Surrogate-model predictions

compound	functional	remark	result
Cmcm Sr2Ta2O7(010) on P31c Si3N4(10-10)	ML-r2SCAN+rVV10	-	work of separation per unit area 2.08 J/m^2
Ir2Si(001) on calcium hydride iodide (001)	ML-r2SCAN+rVV10	this method failed a lab check: work of separation	work of separation per unit area 0.45 J/m^2
HfW2(110) on indium fluoride (10-14)	ML-r2SCAN+rVV10	this method failed a lab check: work of separation	work of separation per unit area 3.15 J/m^2
P-4m2 Si3Ge(110) [diamond structure (100)] on F-43m VFeSb(100)	ML-r2SCAN+rVV10	-	work of separation per unit area 3.11 J/m^2
arsenic triselenide (010) on thallium bismuth sulfide (10-14)	ML-r2SCAN+rVV10	-	work of separation per unit area 0.37 J/m^2
Fm-3m Pb(110) on I23 Bi12SiO20(100)	ML-r2SCAN+rVV10	this method failed a lab check: work of separation	work of separation per unit area 0.76 J/m^2
Zr3Al3C5(0001) on lithium hydroxide (001)	ML-r2SCAN+rVV10	this method failed a lab check: work of separation	work of separation per unit area 0.81 J/m^2
P63/mmc VP(10-10) on P-3m1 CaMg2N2(0001)	ML-r2SCAN+rVV10	this method failed a lab check: work of separation	work of separation per unit area 0.99 J/m^2
copper(100) on rhombohedral lanthanum aluminate (10-14)	ML-r2SCAN+rVV10	this method failed a lab check: work of separation	work of separation per unit area 1.14 J/m^2
titanium monoselenide (10-10) on rubidium auride (110)	ML-r2SCAN+rVV10	this method failed a lab check: work of separation	work of separation per unit area 0.66 J/m^2
pentatitanium trisilicide (0001) on Bi3Se4(0001)	ML-r2SCAN+rVV10	-	work of separation per unit area 2.81 J/m^2
palladium monogermanide (011) on Ru2Si(100)	ML-r2SCAN+rVV10	-	work of separation per unit area 3.43 J/m^2
MgCu2(100) on pentaniobium trisilicide (100)	ML-r2SCAN+rVV10	-	work of separation per unit area 3.2 J/m^2
P63/mmc Be(10-10) on Fm-3m BaTe(100)	ML-r2SCAN+rVV10	this method failed a lab check: work of separation	work of separation per unit area 0.81 J/m^2
NbRu(111) on yttrium tantalate (001)	ML-r2SCAN+rVV10	this method failed a lab check: work of separation	work of separation per unit area 2.33 J/m^2
nickel monoaluminide (110)/rhodium silicide (001) interface	ML-r2SCAN+rVV10	this method has passed no lab check, and failed one on pairs that react	interface separation energy 2.98 J/m^2